Crystal & Symmetry & Theory & Remark & Result \\
\hline
MnSiO2 & R-3m & ML-DFT-r2SCAN & - & predicted energy band gap 0.00 eV \\
TiAl(101) (P4/mmm) on Ag2BaSnSe4(001) (I222) & - & ML-r²SCAN+rVV10 with HSE06 band edges & this method failed a lab check & electron injection barrier 0.68 eV \\
In(101) (I4/mmm)/CdTe(100) (F-43m) & - & ML-r²SCAN+rVV10 & this method failed a lab check & ideal work of separation 0.59 J/m2 \\
amorphous Al2Si2O7 on Ga2AsP & - & ML-r²SCAN with hybrid band edges & a learned potential made the glass; this method failed a lab check & electron injection barrier 2.94 eV \\